{"formula": "UPt₂Si₂", "sg": "I4/mmm, No. 139", "xc": "ML-DFT-r2SCAN", "N(EF) [per eV per atom]": 0.570}
{"formula": "TiCoRhIr", "sg": "Pmmm, No. 47", "xc": "ML-DFT-r2SCAN", "N(EF) [per eV per atom]": 0.692}
{"formula": "KTi₂In₂O₅", "sg": "P-3m1, No. 164", "xc": "ML-DFT-r2SCAN", "N(EF) [per eV per atom]": 0.171}
{"formula": "YMn₆Ga₂Sn₄", "sg": "P6/mmm, No. 191", "xc": "ML-DFT-r2SCAN", "N(EF) [per eV per atom]": 0.540}